A fitted model's guesses for known or invented materials (not calculations):

Compound & Space group & Case & Functional & Result \\
\hline
RhPt(0001) & R-3m & - & ML-RPBE & sulfur adsorption energy calculated with the RPBE functional -1.2 eV \\
LiY3Al2(10-12) & P-62c & - & ML-r2SCAN & surface formation energy 1.2 J m⁻² \\
YNb2B & P6222 & vacancy-mediated Nb self-diffusion, path: the easiest & ML-r2SCAN on a learned potential's paths & migration barrier 1.6 eV \\
LaPdBe3(112) & I4mm & - & ML-r2SCAN & electron work function 3.4 eV \\